- NaCaYNb2O8 (space group P-3): ML-r2SCAN shifted to the HSE06 gap Abbe number (ν_d) 38.1
- SbAsOSeS (space group #14): ML-r2SCAN shifted to the HSE06 gap Abbe number (ν_d) 7.5
- NaCaSbO4 (space group #63): ML-r2SCAN+U shifted to the HSE06 gap Abbe number (ν_d) 35.3
- Lu2CuO4 (space group #139): ML-r2SCAN shifted to the HSE06 gap Abbe number (ν_d) 10.2